Neural-network predictions for materials that may not exist (not calculations):

crystal  symmetry  functional  remark  predicted energy gap [eV]
KPrHgSe3  Cmcm  ML-HSE  4f levels left out  2.1
Fr10K3Rb2I15  P-3m1  ML-HSE  -  4.4
Ca8Mg4Te9S3  P-3m1  ML-DD-r2SCANH with spin-orbit coupling  -  2.7
arsenopyrite-type FeAsTe  -  ML-G0W0 with spin-orbit coupling  -  0.9
Na4SnIrO6  C2  ML-HSE  -  1.5
Gd6MnO12  R-3  ML-HSE  -  0.0
Sr3Hf3MoN8  R-3m  ML-HSE  -  1.0
KLiTlGaF6  F-43m  ML-HSE  -  6.3
Sr3Se2S  Cc  ML-HSE  -  3.4
KLiZrS3  P21/m  ML-HSE  -  2.5
Y15CuGe12AsSe44  P1  ML-HSE  -  0.8
ScInN2  P-4m2  ML-HSE  -  2.5
As4S5Se  Cm  ML-HSE06 with spin-orbit coupling  -  1.6
LiSc2Zr3Ni4CuPb2Sn3  I-4m2  ML-HSE  -  0.4
LiC3O3S  P-1  ML-HSE  -  2.5
Hf3Ag10Ge2O15  P-62m  ML-HSE  -  1.7
K2Se3S22  C2  ML-HSE  -  2.7
Cs2Na3Al2As3Ru10  R-3m  ML-HSE  -  0.0
Sr2GaNbO6  P21/c  ML-DD-r2SCANH with spin-orbit coupling  -  6.0
La4AgTe  P21/m  ML-HSE  -  0.0
K2VAt4F  P4/mmm  ML-HSE  -  1.7
Ag2Ga3AlO6(OH)2  Pm  ML-HSE  -  3.0
C13H12MnN8  P-1  ML-G0W0 with spin-orbit coupling  -  3.8
Y3IrI6F5  P-1  ML-HSE  -  1.8
YErO2F2  P312  ML-DD-r2SCANH  4f levels left out  8.2
FeTeO3  C2/m  ML-HSEsol  -  2.7
CaZn2NiO6  P21/c  ML-HSE  -  1.8
HfTiO4  C2/m  ML-HSE  -  4.8
C20H28N6O6  P-1  ML-HSE  -  3.8
MoAgAsS  P-3m1  ML-DD-r2SCANH with spin-orbit coupling  -  0.6
LiRhS2  P3m1  ML-HSE  -  2.0
Nb2SiO7  P42/mcm  ML-GW (G₀W₀@r2SCAN)  -  4.1